According to ML-HSE06+SOC, In0.125Al0.75Ga0.125N/AlN on Mg0.1875Zn0.8125O(0001) (remark: this method failed a lab check) has a conduction band offset Ec(second layer) − Ec(first layer) of 0.85 eV.
At the ML-DFT-r2SCAN level, AuGeInY (F-43m) shows a formation energy of -0.52 eV per atom.
According to ML-r²SCAN+rVV10, melt-quenched amorphous Sb27P73 (at.%) (remark: a learned potential made the glass) has a formation energy of 0.12 eV per atom.
At the ML-DFT-r2SCAN level, Y2Ni4SnGe3 (P-4m2) shows a K0 of 128 GPa.
At the ML-r²SCAN+rVV10 level, LiSnGeSb6Te7 (Pca21) shows a plasma energy ħω_p of 2.81 eV.
At the ML-PBEsol+U level, Cu5Hf5O13 (P1) shows a high-frequency dielectric constant ε∞ of 6.08.
According to ML-r²SCAN+rVV10, amorphous Si90Y10 oxynitride with 19% N (remark: a learned potential made the glass) has a density ρ of 2.73 g cm⁻³.
At the ML model of a dielectric-dependent hybrid+SOC level, the Ba0.5Pb0.5ZrO3–PbHfO3 heterointerface, (001) orientation, at the in-plane lattice constant of BaSnO3 (remark: this method failed a lab check) shows a valence band offset Ev(first layer) − Ev(second layer) of -0.19 eV.
At the ML-r²SCAN+rVV10 with HSE06 band edges level, Fm-3m TbAs(100) on R3m MoS2(0001) (remark: this method failed a lab check; 4f levels left out) shows a Schottky barrier height for electrons of 0.26 eV.
According to ML-DFT-r2SCAN, the (11-20) surface of BeSi2C2 (R3m) (from the bulk band edges) has a valence band maximum below the vacuum level of 5.22 eV.
At the ML-r²SCAN with HSE06 band edges level, the Zr2Pd/AlGaSb2 (110) interface (remark: this method failed a lab check) shows a Schottky barrier height for electrons of 0.34 eV.
At the ML-r²SCAN+rVV10 with HSE06 band edges level, Fm-3m Ir2P(110) on Aea2 Si2CN4(100) (remark: this method failed a lab check) shows a Schottky barrier height for electrons of 3.64 eV.